BaTeCl (#64) by ML-r²SCAN → electronic permittivity by r2SCAN 5.2